Estimates, from a fitted model

props['La0.96Co1.04']['ML-estimated second-order elastic constant C11'] = '100 GPa'
The room-temperature ML-estimated elastic constant C11 of MoSiNi comes to 393 GPa.